Rough figures, taken from calculations and perturbed at random.

System: Al on Zn's site next to interstitial H in zinc-blende ZnSe (F-43m); functional: approximate HSE06 hybrid DFT; metastable transition level below conduction band (+2/+1): about 0.76 eV.
We report the approximate HSE06 hybrid DFT metastable transition level below conduction band (-1/-2) for the C_{Al}–Ge_{Al} complex in alpha-aluminum oxide (R-3c, No. 167) (remark: C_Al–Ge_Al(-2) has rearranged away from the named sites; the host may rearrange around C_Al–Ge_Al(-2)) as 2.7 eV.
The predicted metastable transition level below conduction band (+5/+4) for the C_{O}–H_{i} complex in bixbyite indium(III) oxide (Ia-3, No. 206) (remark: the host may rearrange around C_O–H_i(+5); C_O–H_i(+5) may not be converged), using approximate HSE06 hybrid DFT, is 0.20 eV.
Within the approximate HSE06 hybrid DFT approximation, the metastable transition level below conduction band (-2/-3) for the P_{Si}–P_{Si} complex in tetragonal ZrSiO4 (zirconium orthosilicate) (I41/amd, No. 141) takes the value about 0.28 eV.
[approximate HSE06 hybrid DFT] The metastable transition level below conduction band (+4/+3) for the Li_{Ga}–N_{O} complex in β-gallium(III) oxide is about 3.89 eV.
Applied to the F_{O}–V_{Ti} complex in anatase titania, approximate HSE06 hybrid DFT gives the metastable transition level below conduction band (-1/-2) as about 1.7 eV.
The approximate HSE06 hybrid DFT value of the metastable transition level below conduction band (+4/+3) for the N_{O}–Ga_{i} complex in β-gallium(III) oxide (C2/m, No. 12) (remark: N_O–Ga_i(+4) may not be converged) is 3.52 eV.
For the metastable transition level below conduction band (+3/+2) for the Sn_{Ga}–V_{O} complex in beta-gallium(III) oxide (remark: Sn_Ga–v_O(+3) has rearranged away from the named sites), the approximate HSE06 hybrid DFT value is 1.42 eV.
Approximate HSE06 hybrid DFT predicts the metastable transition level below conduction band (0/-1) for P on Si's site next to S on O's site in alpha-quartz SiO2 (P3221) to be 2.6 eV.
Going by approximate HSE06 hybrid DFT, the metastable transition level below conduction band (-1/-2) for the O_{N}–O_{N} complex in wurtzite aluminum nitride (P63mc, No. 186) should be -0.03 eV.
Turning to O on C's site next to a vacancy of C in 4H-SiC (P63mc), the approximate HSE06 hybrid DFT metastable transition level below conduction band (+3/+2) amounts to about 2.98 eV.
When the W_{Hf}–Zr_{Hf} complex in monoclinic hafnia (P21/c, No. 14) (remark: some electrons of W_Hf–Zr_Hf(-3) may be the host's own) is treated with approximate HSE06 hybrid DFT, the metastable transition level below conduction band (-2/-3) is about 0.79 eV.
Turning to the V_{Te} defect in zinc-blende cadmium telluride (F-43m, No. 216), the approximate HSE06 hybrid DFT metastable transition level below conduction band (+1/0) amounts to 0.49 eV.
